{"formula": "Si-doped TeO₂ glass (22 cation % Si)", "xc": "ML-r2SCAN with HSE06's shift", "remark": "a learned potential made the glass; this method failed a lab check", "predicted Tauc gap [eV]": 3.65}
{"formula": "Se-In-Ge glass (31 at.% In and 25 at.% Ge, balance Se)", "xc": "ML-r2SCAN with HSE06's shift", "remark": "a learned potential made the glass; this method failed a lab check", "predicted Tauc gap [eV]": 0.53}
{"formula": "lanthanum hafnium phosphorus oxide glass (La₀.₃₇Hf₀.₃₇P₀.₂₆O₁.₉₄₅)", "xc": "ML-r2SCAN with HSE06's shift", "remark": "a learned potential made the glass; this method failed a lab check", "predicted Tauc gap [eV]": 5.94}
{"formula": "titanium strontium phosphorus oxide glass (Ti₀.₇₂Sr₀.₁₇P₀.₁₁O₁.₈₈₅)", "xc": "ML-r2SCAN with HSE06's shift", "remark": "a learned potential made the glass; this method failed a lab check", "predicted Tauc gap [eV]": 4.20}
{"formula": "amorphous Mo85Zr15 oxide", "xc": "ML-r2SCAN with HSE06's shift", "remark": "a learned potential made the glass; this method failed a lab check", "predicted Tauc gap [eV]": 3.96}
{"formula": "ZrLaAlSiON glass (23.2 at.% Zr, 5.8 at.% La, 4.4 at.% Al, 2.9 at.% Si, 56.1 at.% O and 7.6 at.% N)", "xc": "ML-r2SCAN with HSE06's shift", "remark": "a learned potential made the glass; this method failed a lab check", "predicted Tauc gap [eV]": 4.13}
{"formula": "silicon zirconium aluminum oxide glass (Si₀.₈₃Zr₀.₁₂Al₀.₀₅O₁.₉₇₅)", "xc": "ML-r2SCAN with HSE06's shift", "remark": "a learned potential made the glass; this method failed a lab check", "predicted Tauc gap [eV]": 6.09}
{"formula": "amorphous B76In24 oxynitride with 23% N", "xc": "ML-r2SCAN with HSE06's shift", "remark": "a learned potential made the glass; this method failed a lab check", "predicted Tauc gap [eV]": 4.20}